Learned estimates of DFT results

Calculations on CuGaGe₁₃Si₁₇ in Pm with ML-DFT (r2SCAN) yield a reflectance at 550 nm of 40 %. Calculations on CaZnAg in Pnma with ML-DFT (r2SCAN) yield a reflectance at 550 nm of 72 %. Calculations on Ag₂GaIn₄ in C2/m with ML-DFT (r2SCAN) yield a reflectance at 550 nm of 81 %. With ML-DFT (r2SCAN), we obtain for CuNiSe₂ in R3̄m a reflectance at 550 nm of 52 %. With ML-DFT (r2SCAN), we obtain for La4CoP8Pd7 in Fmm2 a reflectance at 550 nm of 43 %. With ML-DFT (r2SCAN), we obtain for CoPdZr₆ in I4/mmm a reflectance at 550 nm of 61 %. Calculations on Ag₆Au₂Sr in P4/mmm with ML-DFT (r2SCAN) yield a reflectance at 550 nm of 76 %. With ML-DFT (r2SCAN), we obtain for N₄NbZr₄ in I4/m a reflectance at 550 nm of 61 %.